Estimated by a model fitted to DFT

α-quartz GeO2, molybdenum interstitial migration, q = +3 by surrogate DFT-r2SCAN -> migration barrier 1.03 eV
hcp Ti, migration of the Cl(Ti)–V(Ti) pair by estimated DFT-r2SCAN -> migration barrier 1.03 eV
ordered zinc-blende SiGe, selenium interstitial migration, q = 0 by ML-DFT-HSE06 -> migration barrier 1.58 eV
bulk 2H-MoS2, ruthenium interstitial migration, q = +1 by ML-estimated DFT-r2SCAN -> migration barrier 1.31 eV
diamond-cubic Ge, migration of the Sr(Ge)–V(Ge) pair, q = +2 by ML-predicted DFT-r2SCAN -> migration barrier 2.18 eV
InGaZnO4 (P2/m), vanadium migration by the interstitial mechanism, ordered crystalline, charge +2 by ML-DFT-r2SCAN -> migration barrier 1.09 eV
hexagonal La2O3, scandium interstitial migration, q = +3 by ML-predicted DFT-HSE06 -> migration barrier 1.27 eV
rhombohedral LaAlO3, cobalt interstitial migration, q = +1 by surrogate DFT-r2SCAN -> migration barrier 2.2 eV
GaAs (F-43m), S migration by the interstitial mechanism, zinc-blende, charge +1 by surrogate DFT-r2SCAN -> migration barrier 1.14 eV
wurtzite GaN, migration of the Na(Ga)–V(Ga) pair, q = -5 by ML-DFT-HSE06 -> migration barrier 2.29 eV
orthorhombic YF3, platinum interstitial migration, q = +1 by ML-predicted DFT-HSE06 -> migration barrier 1.44 eV
rhombohedral YOF, iron interstitial migration, q = 0 by estimated DFT-r2SCAN -> migration barrier 1.72 eV
fluorite-type CaF2, hafnium interstitial migration, q = +4 by ML-DFT-r2SCAN -> migration barrier 3.1 eV
bixbyite In2O3, antimony interstitial migration, q = +1 by ML-predicted DFT-HSE06 -> migration barrier 0.99 eV
hexagonal BN, rhenium interstitial migration, q = +1 by surrogate DFT-r2SCAN -> migration barrier 0.55 eV
zinc-blende CdTe, migration of the Ba(Cd)–V(Cd) pair, q = -2 by surrogate DFT-HSE06 -> migration barrier 1.57 eV
tetragonal ZrO2, migration of the Fe(Zr)–V(Zr) pair, q = -5 by ML-DFT-HSE06 -> migration barrier 2.71 eV
tetragonal SnO, antimony interstitial migration, q = +3 by surrogate DFT-r2SCAN -> migration barrier 1.2 eV
zinc-blende ZnTe, vanadium interstitial migration, q = +2 by ML-DFT-r2SCAN -> migration barrier 1.25 eV
wurtzite ZnO, titanium interstitial migration, q = +4 by estimated DFT-r2SCAN -> migration barrier 1.44 eV
SiC (P63mc), As migration by the interstitial mechanism, 4H, charge 0 by surrogate DFT-HSE06 -> migration barrier 1.81 eV
ZnS (F-43m), Ti migration by the vacancy mechanism, zinc-blende, on Zn's site, paired with a vacancy of Zn, charge 0 by ML-predicted DFT-r2SCAN -> migration barrier 1.61 eV
tetragonal SrTiO3, nickel interstitial migration, q = +2 by ML-predicted DFT-r2SCAN -> migration barrier 2.03 eV
bulk 2H-WSe2, hafnium interstitial migration, q = +2 by ML-estimated DFT-r2SCAN -> migration barrier 1.88 eV
zinc-blende AlAs, beryllium interstitial migration, q = +2 by ML-DFT-r2SCAN -> migration barrier 0.56 eV
fcc Al, migration of the Cd(Al)–V(Al) pair by surrogate DFT-r2SCAN -> migration barrier 0.77 eV
corundum Al2O3, niobium interstitial migration, q = +1 by estimated DFT-r2SCAN -> migration barrier 2.93 eV
wurtzite AlN, manganese interstitial migration, q = +2 by ML-estimated DFT-HSE06 -> migration barrier 1.89 eV
TiC (Fm-3m), Nb migration by the vacancy mechanism, rock-salt, on C's site, paired with a vacancy of C by ML-estimated DFT-r2SCAN -> migration barrier 5.3 eV
Sc2O3 (Ia-3), Cd migration by the vacancy mechanism, bixbyite, on Sc's site, paired with a vacancy of Sc, charge -4 by surrogate DFT-HSE06 -> migration barrier 2.33 eV
monoclinic HfO2, palladium interstitial migration, q = +4 by ML-DFT-HSE06 -> migration barrier 3.6 eV
fcc Rh, migration of the Te(Rh)–V(Rh) pair by surrogate DFT-r2SCAN -> migration barrier 1.79 eV